formula	space group	method	result
As3MgAlS7	P63	ML-DFT-r2SCAN	effective mass of holes 1.77 m_e
CsZnPdF6	Imma	ML-DFT-r2SCAN	effective mass of holes 1.98 m_e
Al2SeO6	P-31m	ML-DFT-r2SCAN	effective mass of holes 1.83 m_e
C7H24ClNaO5S2	P-1	ML-r2SCAN+rVV10	effective mass of holes 22.3 m_e
RbYU2O8	R-3m	ML-DFT-r2SCAN	effective mass of holes 2.17 m_e
HfTaVO6	P42nm	ML-r2SCAN+U	effective mass of holes 16.6 m_e
Cs2NaMoF6	Fm-3m	ML-r2SCAN+U	effective mass of holes 18.6 m_e
Fe2GaCrO6	Cm	ML-r2SCAN+U	effective mass of holes 5.2 m_e
K9Mn2CrFe2SbO13	P1	ML-r2SCAN+U	effective mass of holes 26.1 m_e
AgCu2VSe4	P-42m	ML-HSE06 with spin-orbit coupling where it matters, averaged at 300 K, over all directions	average hole effective mass (HSE06) 0.62 m_e
Zn2Ni2O5	C2/m	ML-r2SCAN+U+rVV10	effective mass of holes 1.73 m_e
BaSnSb2S6	C2/c	ML-r2SCAN+rVV10	effective mass of holes 1.36 m_e
C20H14CaO10	Pc	ML-r2SCAN+rVV10	effective mass of holes 10.9 m_e
HfIn2Co3NiO10	R3	ML-r2SCAN+U	effective mass of holes 5.8 m_e
C4H12BNaO12Sr	P1	ML-r2SCAN+rVV10	effective mass of holes 13.4 m_e
CuCrAs2S6	P21/c	ML-r2SCAN+rVV10	effective mass of holes 2.10 m_e
Ba24Bi15TaO64	R3m	ML-DFT-r2SCAN	effective mass of holes 10.0 m_e
La2As4O13	C2/c	ML-DFT-r2SCAN	effective mass of holes 7.4 m_e
Ba2ZnBi2	Ibam	ML-r2SCAN+rVV10	effective mass of holes 0.36 m_e
Bi(CO3)F	P-62m	ML-DFT-r2SCAN	effective mass of holes 2.07 m_e
ScGeO2(BO3)	P21/c	ML-r2SCAN+rVV10	effective mass of holes 4.3 m_e
KLi2BS3	Pmmn	ML-r2SCAN+rVV10	effective mass of holes 1.22 m_e
C5H7Cl3N2	P-1	ML-r2SCAN+rVV10	effective mass of holes 5.9 m_e
Ca2MnSe3	Cmcm	ML-r2SCAN+rVV10	effective mass of holes 2.92 m_e